Surrogate-model predictions:

ML-r2SCAN+rVV10 gives Mg2SnP2Te (I-4m2) (at 300 kelvin) a frequency at which the normalised accumulated lattice thermal conductivity reaches 90% of 122 1/cm.